At the ML-r²SCAN level, SmRh2Al3 (P6/mmm) shows a reflectance (450 nm) of 41.1 %. According to ML-r2SCAN+rVV10, tetragonal Ag3MgLa2As4 (P-4m2) has a reflectance (450 nm) of 46.1 %. At the ML-r²SCAN level, tetragonal Cd8Dy (I4/mmm) shows a reflectance (450 nm) of 73.1 %. At the ML-r²SCAN level, triclinic Sr2VCuSi5Pd5 (P1) shows a reflectance (450 nm) of 46.9 %. At the ML-r²SCAN level, tetragonal Pd8F2In (P4/m) shows a reflectance (450 nm) of 51.8 %. According to ML-r²SCAN, monoclinic Au2Ag4Ga3Zn3Y (Cm) has a reflectance (450 nm) of 63.3 %. At the ML-r²SCAN level, orthorhombic PdNiMo (Imm2) shows a reflectance (450 nm) of 64.6 %. According to ML-r²SCAN, monoclinic Ir2Pd (C2/m) has a reflectance (450 nm) of 72.9 %. According to ML-r²SCAN, Nb3Rh3Ir2 (Pmmm) has a reflectance (450 nm) of 62.1 %. According to ML-r²SCAN, EuBi2 (Imma) has a reflectance (450 nm) of 54.6 %. According to ML-r²SCAN, monoclinic Sc3Au2Ni2 (C2/m) has a reflectance (450 nm) of 47.8 %. According to ML-r²SCAN, Zr2Ru5BiSi2 (P4/mbm) has a reflectance (450 nm) of 50.8 %. At the ML-r²SCAN level, monoclinic Zn5Cu2Sr5 (C2/m) shows a reflectance (450 nm) of 57.5 %. At the ML-r²SCAN level, HfIrAl4Ge2 (P4/mmm) shows a reflectance (450 nm) of 50.5 %. At the ML-r²SCAN level, orthorhombic SrAlRuNb (Pmmm) shows a reflectance (450 nm) of 50.7 %. At the ML-r²SCAN level, tetragonal Ti6Al3SiIrPtW10 (P-4m2) shows a reflectance (450 nm) of 53.8 %. According to ML-r²SCAN, tetragonal Na2SrSi2 (I4/mmm) has a reflectance (450 nm) of 38.9 %. At the ML-r²SCAN level, tetragonal GaTi5Ag2 (I4mm) shows a reflectance (450 nm) of 54.7 %. According to ML-r²SCAN, tetragonal AuRhBiSc (P4mm) has a reflectance (450 nm) of 50.7 %. At the ML-r²SCAN level, trigonal Zn3Mg2As (P-3m1) shows a reflectance (450 nm) of 65.9 %. According to ML-r²SCAN, orthorhombic SnIn2 (Pnma) has a reflectance (450 nm) of 86.9 %. At the ML-r²SCAN level, rhombohedral Co9Zr2Y (R-3m) shows a reflectance (450 nm) of 56.7 %. According to ML-r²SCAN, V2IrN (R-3m) has a reflectance (450 nm) of 64.0 %. According to ML-r²SCAN, W4SnTc2As (P-6m2) has a reflectance (450 nm) of 54.1 %. At the ML-r²SCAN level, orthorhombic Pd2Y3La (Pmc2_1) shows a reflectance (450 nm) of 42.8 %. At the ML-r²SCAN level, orthorhombic VNiNbB (Pmmm) shows a reflectance (450 nm) of 53.2 %. At the ML-r2SCAN+rVV10 level, tetragonal BiBa7Sb2O2 (I4/mmm) shows a reflectance (450 nm) of 33.9 %. According to ML-r²SCAN, orthorhombic SnGaZr6 (Amm2) has a reflectance (450 nm) of 51.8 %. At the ML-r²SCAN level, hexagonal GaNbHfC (P-6m2) shows a reflectance (450 nm) of 48.0 %. According to ML-r²SCAN, tetragonal SnPt6Ti (P4/mmm) has a reflectance (450 nm) of 62.6 %. At the ML-r²SCAN level, Ti15Fe5IrPd16Ru3 (P4/mmm) shows a reflectance (450 nm) of 53.2 %. At the ML-r²SCAN level, hexagonal MnNb2Si3 (P6_3/mmc) shows a reflectance (450 nm) of 50.5 %.